Surrogate-model predictions

Calculations on I4/mcm SrS2(112) on Pm-3m BaZrO3(100) with estimated r²SCAN+rVV10 yield a work of separation (WoS) of 1.06 J/m².
Calculations on I-43d Y2C3(100) on top of Pm-3m TmTl(100) with estimated r²SCAN+rVV10 yield a work of separation (WoS) of 2.65 J/m².
With estimated r²SCAN+rVV10, we obtain for P63/mmc Tl(10-10) on R-3m LiCoO2(10-14) (remark: this method failed a lab check: work of separation) a work of separation (WoS) of 0.76 J/m².
Calculations on I41md TaP(101) on top of I41/amd HfSiO4(100) with estimated r²SCAN+rVV10 (remark: this method failed a lab check: work of separation) yield a work of separation (WoS) of 1.43 J/m².
With estimated r²SCAN+rVV10, we obtain for Im-3m Fe(110) on top of Cmcm CaTi2O4(010) a work of separation (WoS) of 2.86 J/m².
Calculations on Fm-3m Ir(100) on top of C2/m CoGe(100) with estimated r²SCAN+rVV10 yield a work of separation (WoS) of 4.13 J/m².
With estimated r²SCAN+rVV10, we obtain for Cmcm ZrSi2(001) on top of R-3c LaAlO3(11-20) (remark: this method failed a lab check: work of separation) a work of separation (WoS) of 1.21 J/m².
Calculations on Fm-3m Al(110) on top of P21/m HfSe3(001) with estimated r²SCAN+rVV10 (remark: this method failed a lab check: work of separation) yield a work of separation (WoS) of 0.81 J/m².
With estimated r²SCAN+rVV10, we obtain for P63/mmc Ti3AlC2(0001) on top of Pm-3m HfIr3(111) a work of separation (WoS) of 5.22 J/m².
With estimated r²SCAN+rVV10, we obtain for I41md NbP(001) on top of Fd-3m SrPd2(111) a work of separation (WoS) of 2.34 J/m².
Calculations on I41/amd HfSiO4(100) on I4/mcm RbN3(001) with estimated r²SCAN+rVV10 yield a work of separation (WoS) of 1.1 J/m².
Calculations on I4/mmm In(101) on P-3m1 BaMg2Bi2(10-11) with estimated r²SCAN+rVV10 (remark: this method failed a lab check: work of separation) yield a work of separation (WoS) of 0.66 J/m².
Calculations on Fm-3m TiN(100) on top of P63/mmc AlTi4N3(0001) with estimated r²SCAN+rVV10 yield a work of separation (WoS) of 3.15 J/m².
Calculations on Cmcm ZrSi2(010) on top of I4/mmm La2BiO2(101) with estimated r²SCAN+rVV10 yield a work of separation (WoS) of 1.88 J/m².
With estimated r²SCAN+rVV10, we obtain for Pm-3n V3Sb(111) on top of P63/mmc Lu(0001) a work of separation (WoS) of 3.53 J/m².
Calculations on P-6m2 NbN(10-10) on top of R-3m PtTe(0001) with estimated r²SCAN+rVV10 yield a work of separation (WoS) of 0.46 J/m².
Calculations on Fm-3m PbS(110) on top of F-43m SiC(110) with estimated r²SCAN+rVV10 yield a work of separation (WoS) of 1.84 J/m².
Calculations on P21/c As2Se3(010) on top of Pm-3m CsAu(110) with estimated r²SCAN+rVV10 yield a work of separation (WoS) of 0.52 J/m².
With estimated r²SCAN+rVV10, we obtain for Cmcm CaTi2O4(001) on top of P63/mmc PdTe(10-10) a work of separation (WoS) of 1.9 J/m².
Calculations on P3121 BaZnO2(01-12) on top of Imma Zn2SnO4(001) [spinel (100)] with estimated r²SCAN+rVV10 yield a work of separation (WoS) of 1.89 J/m².
With estimated r²SCAN+rVV10, we obtain for Pm-3n Cr3Si(110) on top of Pnma LaGaO3(100) (remark: this method failed a lab check: work of separation) a work of separation (WoS) of 2.61 J/m².
Calculations on a Tl(0001)/CaWO4(112) stack with estimated r²SCAN+rVV10 (remark: this method failed a lab check: a work of adhesion's change between two substrates) yield an interfacial cleavage energy of 0.44 J/m².
With estimated r²SCAN+rVV10, we obtain for Im-3m Fe(110) on top of I4/mmm Bi2O2Se(101) (remark: this method failed a lab check: work of separation) a work of separation (WoS) of 1.63 J/m².
Calculations on P6/mmm HfB2(10-11) on top of F-43m ScNiBi(110) with estimated r²SCAN+rVV10 (remark: this method failed a lab check: work of separation) yield a work of separation (WoS) of 2.55 J/m².